{"formula": "LiPrSe2", "sg": "R-3m", "case": "T/K = 300", "xc": "ML-r²SCAN+rVV10", "lattice thermal conductivity κ_pure of isotopically pure material [W/(m·K)]": 1.86}
{"formula": "NaPtAsSeS", "sg": "Pn-3m", "case": "temperature: 300", "xc": "ML-r²SCAN+rVV10", "mean κ_lat at 300 K with no phonon–isotope scattering (r2SCAN phonon BTE) [W/(m·K)]": 1.61}
{"formula": "Si33C31", "sg": "P-43m", "xc": "ML-r2SCAN meta-GGA", "mean κ_lat at 300 K with no phonon–isotope scattering (r2SCAN phonon BTE) [W/(m·K)]": 270}
{"formula": "MgGa2O4", "sg": "Cm", "case": "temperature: 300", "xc": "ML-r2SCAN meta-GGA", "mean κ_lat at 300 K with no phonon–isotope scattering (r2SCAN phonon BTE) [W/(m·K)]": 17.7}
{"formula": "Ba2Ca(ScO3)2", "sg": "R-3m", "case": "T/K = 300", "xc": "ML-r2SCAN meta-GGA", "lattice thermal conductivity κ_pure of isotopically pure material [W/(m·K)]": 3.3}
{"formula": "Ba6Co3Sn3SbTe16", "sg": "R3c", "case": "temperature: 300", "xc": "ML-r2SCAN meta-GGA", "mean κ_lat at 300 K with no phonon–isotope scattering (r2SCAN phonon BTE) [W/(m·K)]": 0.39}
{"formula": "PbBi6Te10", "sg": "R-3m", "case": "at 300 K", "xc": "ML-r²SCAN+rVV10", "lattice thermal conductivity κ_pure of isotopically pure material [W/(m·K)]": 1.25}
{"formula": "GaSiS", "sg": "R-3m", "xc": "ML-r²SCAN+D4", "mean κ_lat at 300 K with no phonon–isotope scattering (r2SCAN phonon BTE) [W/(m·K)]": 27.9}
{"formula": "Au4AtCl3", "sg": "Cmm2", "xc": "ML-r²SCAN+rVV10", "mean κ_lat at 300 K with no phonon–isotope scattering (r2SCAN phonon BTE) [W/(m·K)]": 0.53}
{"formula": "Cu2CdO3", "sg": "Cm", "xc": "ML-r2SCAN meta-GGA", "mean κ_lat at 300 K with no phonon–isotope scattering (r2SCAN phonon BTE) [W/(m·K)]": 7.9}
{"formula": "Ba3In4O9", "sg": "R-3", "case": "T/K = 300", "xc": "ML-r2SCAN meta-GGA", "lattice thermal conductivity κ_pure of isotopically pure material [W/(m·K)]": 1.95}
{"formula": "YTiSbO6", "sg": "P-31c", "case": "T/K = 300", "xc": "ML-r2SCAN meta-GGA", "lattice thermal conductivity κ_pure of isotopically pure material [W/(m·K)]": 7.8}
{"formula": "CaY2Te4", "sg": "R-3m", "case": "T/K = 300", "xc": "ML-r²SCAN+rVV10", "lattice thermal conductivity κ_pure of isotopically pure material [W/(m·K)]": 4.2}
{"formula": "Ra2Cr3O9(SeO3)", "sg": "P31c", "case": "T/K = 300", "xc": "ML-r2SCAN meta-GGA", "lattice thermal conductivity κ_pure of isotopically pure material [W/(m·K)]": 0.94}
{"formula": "Ca2Hf3Te8", "sg": "C2/m", "case": "T/K = 300", "xc": "ML-r²SCAN+rVV10", "lattice thermal conductivity κ_pure of isotopically pure material [W/(m·K)]": 1.82}
{"formula": "AuCuHgSiTe4", "sg": "I-4", "case": "temperature: 300", "xc": "ML-r²SCAN+rVV10", "mean κ_lat at 300 K with no phonon–isotope scattering (r2SCAN phonon BTE) [W/(m·K)]": 0.53}